Rough figures, taken from calculations and perturbed at random.

In approximate r2SCAN, the transition level ε(1+/1-) measured from the VBM associated with As on Si's site in α-quartz SiO2 (P3221) is about 3.4 eV.
Applied to Sn on Hf's site next to interstitial Cu in monoclinic HfO2 (P21/c), approximate HSE06 gives the transition level ε(3+/2+) measured down from the CBM as 5.07 eV.
For a WTeSe/WSi₂N₄ heterobilayer (remark: this method failed a lab check: barrier for holes), the approximate r2SCAN+rVV10 with HSE06 band edges valence band offset ΔEv (positive if lower in the top layer) is -0.44 eV.
With approximate r2SCAN+rVV10 with HSE06 band edges, the valence band offset ΔEv (positive if lower in the top layer) for PtS2 on PtSe2 (remark: this method failed a lab check: barrier for holes) is about 1.15 eV.
This section concerns InSe on SiH, whose conduction band offset ΔEc (positive if lower in the bottom layer) in approximate r2SCAN+rVV10 with HSE06 band edges is about -1.88 eV.
